At the ML-r2SCAN+rVV10 level, the cubic Cu3Au(100)/cubic TiC(100) interface (remark: this method failed a lab check) shows a work of separation of 2.76 J/m².